ML estimates for real and hypothetical materials (not simulated directly)

We ran ML-r²SCAN on a learned potential's paths on $\mathrm{Ge_{i}}$ migration in ordered Sn$_{0.5}$Ge$_{0.25}$Si$_{0.25}$ (space group I$\bar{4}$2d, #122) (path: the easiest) and found that its migration barrier is 0.5 eV.